Estimated by a model fitted to DFT

{"formula": "NiAl(110) in contact with BaSO₄(100)", "xc": "estimated r2SCAN+rVV10", "remark": "this method failed a lab check: a work of adhesion's change between two substrates", "work of separation [J/m²]": 0.49}
{"formula": "Cu(001) on O-ended PdCoO2(0001) (delafossite structure)", "xc": "estimated r2SCAN+rVV10", "remark": "this method has passed no lab check, and failed one on pairs that react", "work of separation [J/m²]": 3.43}
{"formula": "film of VIr₃(100) (Pm3̄m) on NdPt₂(110) (Fd3̄m)", "xc": "estimated r2SCAN+rVV10", "work of separation [J/m²]": 4.24}
{"formula": "film of TiAl(110) (P4/mmm) on CaSnO₃(001) (Pnma)", "xc": "estimated r2SCAN+rVV10", "remark": "this method failed a lab check: work of separation", "work of separation [J/m²]": 3.09}
{"formula": "film of TbZn(111) (Pm3̄m) on MgAl₂Se₄(0001) (R3̄m)", "xc": "estimated r2SCAN+rVV10", "remark": "this method failed a lab check: work of separation", "work of separation [J/m²]": 1.15}
{"formula": "film of MnSb(101̄0) (P6₃/mmc) on Cr₂AlC(0001) (P6₃/mmc)", "xc": "estimated r2SCAN+rVV10", "work of separation [J/m²]": 3.15}
{"formula": "P6/mmm YCo5(10-10) on I41/amd Sn(110)", "xc": "estimated r2SCAN+rVV10", "work of separation [J/m²]": 3.14}
{"formula": "film of PtF₄(100) (Fdd2) on Zn₂PN₃(100) (Cmc2₁)", "xc": "estimated r2SCAN+rVV10", "work of separation [J/m²]": 1.4}
{"formula": "film of V₃B₂(201) (P4/mbm) on CaZrO₃(100) (Pnma)", "xc": "estimated r2SCAN+rVV10", "remark": "this method failed a lab check: work of separation", "work of separation [J/m²]": 2.6}
{"formula": "film of MgPd(111) (Pm3̄m) on TiSe₂(0001) (P3̄m1)", "xc": "estimated r2SCAN+rVV10", "work of separation [J/m²]": 1.31}
{"formula": "In(101) in contact with InTaO₄(1̄11)", "xc": "estimated r2SCAN+rVV10", "remark": "this method failed a lab check: a work of adhesion's change between two substrates", "work of separation [J/m²]": 0.71}
{"formula": "Fd-3m HfMo2(111) on P6/mmm ThIr5(0001)", "xc": "estimated r2SCAN+rVV10", "work of separation [J/m²]": 7.39}
{"formula": "film of Nb₃B₂(111) (P4/mbm) on LaMg(100) (Pm3̄m)", "xc": "estimated r2SCAN+rVV10", "work of separation [J/m²]": 2.79}
{"formula": "P63/mmc Ru(10-11) on Pm-3m Ca3BiN(110)", "xc": "estimated r2SCAN+rVV10", "remark": "this method failed a lab check: work of separation", "work of separation [J/m²]": 1.69}
{"formula": "film of LaCuO₃(112̄0) (R3̄c) on YSi(111) (Cmcm)", "xc": "estimated r2SCAN+rVV10", "work of separation [J/m²]": 4.7}
{"formula": "film of MnPt(001) (P4/mmm) on WSe₂(0001) (P6₃/mmc)", "xc": "estimated r2SCAN+rVV10", "remark": "this method failed a lab check: work of separation", "work of separation [J/m²]": 1.06}
{"formula": "film of Co₂MnGa(100) (Fm3̄m) on MgF₂(100) (P4₂/mnm)", "xc": "estimated r2SCAN+rVV10", "remark": "this method failed a lab check: work of separation", "work of separation [J/m²]": 0.62}
{"formula": "film of ScB₂(101̄1) (P6/mmm) on Os(0001) (P6₃/mmc)", "xc": "estimated r2SCAN+rVV10", "work of separation [J/m²]": 4.26}
{"formula": "film of CuAl₂(110) (I4/mcm) on AgInS₂(110) (I4̄2d)", "xc": "estimated r2SCAN+rVV10", "remark": "this method failed a lab check: work of separation", "work of separation [J/m²]": 1.29}
{"formula": "film of MgAu(111) (Pm3̄m) on Ge(111) (Fd3̄m)", "xc": "estimated r2SCAN+rVV10", "remark": "this method failed a lab check: work of separation", "work of separation [J/m²]": 1.73}
{"formula": "I4/mmm HfH2(101) on Pnma Sb2S3(100)", "xc": "estimated r2SCAN+rVV10", "remark": "this method failed a lab check: work of separation", "work of separation [J/m²]": 0.81}
{"formula": "P3221 SiO2(10-10) on Cmcm KCuO2(110)", "xc": "estimated r2SCAN+rVV10", "work of separation [J/m²]": 0.56}
{"formula": "film of Ru(0001) (P6₃/mmc) on GaF₃(011̄2) (R3̄c)", "xc": "estimated r2SCAN+rVV10", "remark": "this method failed a lab check: work of separation", "work of separation [J/m²]": 0.75}
{"formula": "film of Mg(0001) (P6₃/mmc) on Co₂FeAl(100) (Fm3̄m)", "xc": "estimated r2SCAN+rVV10", "work of separation [J/m²]": 3.06}